Estimated by a model fitted to DFT

Formula & Symmetry & Case & Method & Remark & Result \\
\hline
wurtzite ZnO & - & Br substituting for O in the first coordination shell of a vacancy on the Zn sublattice & ML-estimated HSE06 & - & energy lowering upon pairing, Br_O(+1) + v_Zn(0) → Br_O–v_Zn(+1) 1.92 eV \\
bixbyite In2O3 & - & Al on In's site next to Te on O's site & ML-HSE06 & shallow levels aren't counted & (+6/+4) level measured from the valence band maximum 0.6 eV \\
monoclinic ZrO2 & P21/c & nearest-neighbor pair of interstitial N and Ge in place of one Zr atom & ML-HSE06 & - & energy released by the reaction Ge_Zr(0) + N_i(-2) → Ge_Zr–N_i(-2) 0.74 eV \\
CuAu-I ordered InGaAs2 & P-4m2 & single In vacancy and Mg on the In sublattice side by side, an ordered alloy & ML-estimated HSE06 & shallow levels aren't counted & 0/-2 level, VBM-referenced 0.43 eV \\